Estimates for ideal, clean interfaces

formula	method	ideal work of separation [J m⁻²]
tetragonal MgF₂(101)/tetragonal PrSF(001)	surrogate r2SCAN+rVV10	0.5